Sc$_{3}$Fe$_{4}$BiO$_{12}$ (space group Cmc2$_{1}$) was studied in ML-r²SCAN+rVV10, where its estimated E$_{gap}$ equals 1.74 eV.
ZrMn$_{3}$C (space group Pm-3m) was studied in ML-r²SCAN, where its estimated E$_{gap}$ equals 0.00 eV.
Within ML-r²SCAN, In2AuAs3 (space group I-4m2) is found to have an estimated E$_{gap}$ of 0.00 eV.
Within ML-r²SCAN, Y$_{3}$B (space group I4/mmm) is found to have an estimated E$_{gap}$ of 0.00 eV.
K$_{2}$Au$_{2}$Zn (space group I4/mmm) was studied in ML-r²SCAN, where its estimated E$_{gap}$ equals 0.00 eV.
Within ML-r²SCAN, Rh$_{8}$Ir$_{2}$Pt (space group C2/m) is found to have an estimated E$_{gap}$ of 0.00 eV.
In$_{2}$Fe$_{2}$Te$_{3}$OsW$_{3}$ (space group C222) was studied in ML-r²SCAN, where its estimated E$_{gap}$ equals 0.04 eV.
Cu$_{3}$HfTe$_{4}$ (space group Aea2) was studied in ML-LDA, where its estimated E$_{gap}$ equals 0.00 eV.
LuAgSi (space group P-62m) was studied in ML-GGA-PBEsol, where its estimated E$_{gap}$ equals 0.00 eV.
Ni$_{2}$As$_{2}$O$_{7}$ (space group C2/m) was studied in ML-r²SCAN+U, where its estimated E$_{gap}$ equals 3.41 eV.
Within ML-r²SCAN, Cs$_{4}$Fe$_{4}$Mo$_{7}$WO$_{32}$ (space group P-1) is found to have an estimated E$_{gap}$ of 2.16 eV.
LiMn$_{2}$Pd$_{3}$ (space group C2/m) was studied in ML-r²SCAN, where its estimated E$_{gap}$ equals 0.00 eV.
Within ML-r²SCAN, Pd$_{4}$HfSb$_{7}$ (space group Pm) is found to have an estimated E$_{gap}$ of 0.00 eV.
Within ML-r²SCAN, Li$_{2}$ZnCoO$_{4}$ (space group Pc) is found to have an estimated E$_{gap}$ of 1.19 eV.
Within ML-r²SCAN+rVV10, Be$_{2}$B$_{2}$O$_{5}$ (space group C2/c) is found to have an estimated E$_{gap}$ of 7.62 eV.
Within ML-r²SCAN+rVV10, NbNiSb (space group Pnma) is found to have an estimated E$_{gap}$ of 0.00 eV.
Within ML-r²SCAN, Sc$_{2}$MnCo$_{5}$B$_{2}$ (space group P4/mbm) is found to have an estimated E$_{gap}$ of 0.00 eV.
Ca2RhIrBi2 (space group Ibam) was studied in ML-r²SCAN, where its estimated E$_{gap}$ equals 0.00 eV.
Within ML-r²SCAN, LaEuAl2O6 (space group R32) is found to have an estimated E$_{gap}$ of 0.33 eV.
Within ML-r²SCAN, CaLuAg$_{6}$Sn$_{8}$ (space group Immm) is found to have an estimated E$_{gap}$ of 0.00 eV.
V$_{8}$Fe$_{12}$Si$_{3}$Rh$_{11}$ (space group P6$_{3}$/mmc) was studied in ML-r²SCAN, where its estimated E$_{gap}$ equals 0.00 eV.
Within ML-r²SCAN, La4OY3 (space group Cmmm) is found to have an estimated E$_{gap}$ of 0.00 eV.
Within ML-r²SCAN, TiPd2Zn3 (space group C2/m) is found to have an estimated E$_{gap}$ of 0.00 eV.
C$_{33}$H$_{20}$ (space group I-4) was studied in ML-r²SCAN+rVV10, where its estimated E$_{gap}$ equals 3.01 eV.